Estimates, from a fitted model

Columns: ML-estimated Debye temperature [K]; ML-estimated highest optical phonon frequency [cm-1]; ML-estimated volume per atom [Å³]; ML-estimated bulk modulus B [GPa]; ML-estimated fusion temperature [K]
PrBiSSeO | 216, 440, 23.0, 66, 1393
EuB2Ru2 | 343, 660, 14.53, 145, 1840
Mg0.01Bi0.99Au2 | 147, 150, 20.8, 109, 905
Fe0.14Pd1.86Ag2S6 | 204, 420, 20.0, 48.2, 842
CeAl4RhGe2 | 352, 380, 18.75, 96, 1529
Sm3Ru | 167, 160, 27.5, 52, 1135
BaMg4Ge12 | 291, 290, 22.3, 53, 936
Mg0.75Ba2.25As0.4975Bi1.4925Te0.01 | 162, 240, 37.9, 30.6, 1328
Co0.08Rh0.92 | 471, 240, 13.60, 263, 1948
Ca0.86Na0.14Cu3Ir4O12 | 397, 690, 10.42, 232, 1514
RbSn2As2 (R-3m) | 194, 220, 29.5, 34.5, 993
EuMg | 188, 150, 33.9, 21.3, 978
RbHfCuTe3 | 153, 180, 30.0, 28.7, 1261